# Values estimated by a neural network for known or invented materials (not simulated directly)

When substitutional Li on the Ca site (Li_{Ca}) in PbCl2-type CaF2 is calculated with ML-r²SCAN with HSE06 band edges (remark: further charges may be stable), the transition level ε(0/−) measured from the VBM is 2.31 eV. We ran ML-HSE06 hybrid DFT on Te on the Zn site (Te_{Zn}) in ordered ZnTe0.8Se0.2 in Imm2, orthorhombic (remark: further charges may be stable) and found that its transition level ε(0/−) measured from the VBM is 1.39 eV. When substitutional Ni on the As site (Ni_{As}) in aktashite (Cu6Hg3As4S12) is calculated with ML-HSE06 hybrid DFT (remark: further charges may be stable), the transition level ε(0/−) measured from the VBM is 0.16 eV. When substitutional Ni on the Te site (Ni_{Te}) in IrSbTe in P2_13, cubic is calculated with ML-r²SCAN with HSE06 band edges (remark: further charges may be stable), the transition level ε(0/−) measured from the VBM is 0.58 eV. When Mn on the S site (Mn_{S}) in Hf6Mn4AlS17 in C2/m, monoclinic is calculated with ML-r²SCAN+rVV10 with HSE06 band edges (remark: further charges may be stable), the transition level ε(0/−) measured from the VBM is 1.15 eV. When substitutional Ti on the Ta site (Ti_{Ta}) in 6H-Ba4Ta2O9 in P6_3/m, hexagonal is calculated with ML-HSE06 hybrid DFT (remark: further charges may be stable), the transition level ε(0/−) measured from the VBM is 1.40 eV. We ran ML-DD-RSH-CAM on As on Mg's site in MgSiAs2 in I-42d (remark: further charges may be stable) and found that its transition level ε(0/−) measured from the VBM is 1.51 eV. We ran ML-HSE06 hybrid DFT on substitutional Co on the Mg site (Co_{Mg}) in Mg2InSbN4 in Pmn2_1, orthorhombic (remark: further charges may be stable) and found that its transition level ε(0/−) measured from the VBM is 2.81 eV. We ran ML-HSE06 hybrid DFT on substitutional Al on the Ge site (Al_{Ge}) in Ge3N4 in P6_3/m, hexagonal (remark: further charges may be stable) and found that its transition level ε(0/−) measured from the VBM is 0.71 eV. We ran ML-r²SCAN with HSE06 band edges on substitutional Zr on the Nb site (Zr_{Nb}) in double perovskite Sr2DyNbO6 (remark: further charges may be stable; 4f levels left out) and found that its transition level ε(0/−) measured from the VBM is 1.06 eV. When substitutional Ni on the Ta site (Ni_{Ta}) in SrGaTaO5 in C2/c, monoclinic is calculated with ML-HSE06 hybrid DFT (remark: further charges may be stable), the transition level ε(0/−) measured from the VBM is 1.11 eV. We ran ML-r²SCAN with HSE06 band edges on substitutional Li on the Sr site (Li_{Sr}) in SrO in Fm-3m, cubic (remark: further charges may be stable) and found that its transition level ε(0/−) measured from the VBM is 0.89 eV.